ML estimates for possibly hypothetical materials (not calculations):

ML-DFT-r2SCAN gives O solute in Ag at 900 K a grain boundary segregation free energy of -0.32 eV.
an ML model of a learned potential predicts that amorphous silicon-arsenic-antimony-tellurium (14 at.% Si, 26 at.% As, 33 at.% Sb and 27 at.% Te) has a density of 5.29 g cm⁻³.
ML-HSE06 + SOC predicts that Zn0.4375Mg0.5625Te/In0.25Al0.75As0.4375Sb0.5625 on Zn0.4375Mg0.5625Te(110) (remark: this method failed a lab check) has a conduction-band edge of In0.25Al0.75As0.4375Sb0.5625 above that of Zn0.4375Mg0.5625Te of -0.65 eV.
ML-r2SCAN+rVV10 with HSE06 band edges predicts that HfO2(111) (Fm-3m) covered by Mg2Ge(111) (Fm-3m) has a valence-band edge of Mg2Ge above that of HfO2 of 4.83 eV.
ML-r2SCAN with HSE06 band edges gives the point defect Cs_Ba in BaMo3O10 (space group P21/c, monoclinic) (remark: further charges may be stable) a (+/0) defect level above the top of the valence band of 1.02 eV.
ML-DFT-r2SCAN predicts that Ba3CdMn3O10 (space group Cmc21, orthorhombic) has a formation energy from the elements of -2.40 eV atom⁻¹.
ML-r2SCAN+rVV10 predicts that amorphous Sr17Te83 (remark: a learned potential made the glass) has a Young's modulus of 22.0 GPa.
ML-DFT-r2SCAN gives ScTaRu2Bi2 (space group Pmn21, orthorhombic) an effective mass (holes) of 0.66 m₀.
ML-r2SCAN+rVV10 with HSE06 band edges predicts that P-421m AgYTe2(100) on Fm-3m Rb2Se(110), fit 2 has a valence-band edge of AgYTe2 above that of Rb2Se of 0.73 eV.
ML-DFT-r2SCAN predicts that BaAl(PO4)2 (space group P-3m1, trigonal) has a shear modulus of 43.1 GPa.
ML-DFT-r2SCAN gives Ca2Ga5Co21Mo14Pd22 (space group Pm) a shear modulus of 70 GPa.
ML-r2SCANh gives NiZn4Si5As10 (space group P1) an ε(0) of 13.8.
ML-r2SCAN+rVV10 gives a film of Ta5B6(010) (Cmmm) on NdSF(001) (P4/nmm) (remark: this method failed a lab check) a work per unit area to separate the interface into two free surfaces of 1.76 J/m².
ML-HSE06 + SOC predicts that an InxGa1−xAs (x = 0.9375)/InxAl1−xAs (x = 0.6875) heterostructure on InAs(001) (remark: this method failed a lab check) has a valence-band edge of In0.9375Ga0.0625As above that of In0.6875Al0.3125As of 0.07 eV.
ML-DFT-HSE06 predicts that the point defect Al_Zn in Mg2CdZnSe4 (space group I-42m, tetragonal) (remark: further charges may be stable) has a (+/0) defect level above the top of the valence band of 2.71 eV.
ML-DFT-r2SCAN gives C15H9BrCl2O (space group P-1, triclinic) (temp. 300 K) a phonon thermal conductivity of the isotopically pure crystal of 1.37 W m-1 K-1.